Surrogate-model predictions

{"compound": "P63/mmc Ti3Al(10-10) on top of Im-3m Ta(110)", "method": "ML-predicted r2SCAN+rVV10", "interface separation energy [J/m^2]": 4.24}
{"compound": "P63/mmc Hf3Al3C5(0001) on top of I41/amd TiO2(112)", "method": "ML-predicted r2SCAN+rVV10", "remark": "this method failed a lab check: work of separation", "interface separation energy [J/m^2]": 2.57}